Approximate values from a learned model for materials that may not exist (not calculations).

| compound | functional | remark | predicted E_Tauc [eV] |
|---|---|---|---|
| amorphous Zr74La19Y7 oxide | ML-r2SCAN with HSE06's shift | a learned potential made the glass; this method failed a lab check | 5.19 |
| a-Ge21In15As3Se61 | ML-r2SCAN with HSE06's shift | a learned potential made the glass; this method failed a lab check | 1.45 |
| amorphous 48.9TiO2–34.4HfO2–11.1La2O3–5.6SiO2 (mol%) | ML-r2SCAN with HSE06's shift | a learned potential made the glass; this method failed a lab check | 4.37 |
| amorphous 75.1TiO2–19HfO2–5.8Sc2O3 (mol%) | ML-r2SCAN with HSE06's shift | a learned potential made the glass; this method failed a lab check | 4.12 |
| a-Ge9Ga15S71Te5 | ML-r2SCAN with HSE06's shift | a learned potential made the glass; this method failed a lab check | 1.72 |
| amorphous 56SnO2–23SiO2–16ZnO–5HfO2 (mol%) | ML-r2SCAN with HSE06's shift | a learned potential made the glass; this method failed a lab check | 2.96 |
| amorphous 64Ta2O5–36P2O5 (mol%) | ML-r2SCAN with HSE06's shift | a learned potential made the glass; this method failed a lab check | 4.75 |
| amorphous 47.6Bi2O3–41.3PbO–11.1Ta2O5 (mol%) | ML-r2SCAN with HSE06's shift | a learned potential made the glass; this method failed a lab check | 3.15 |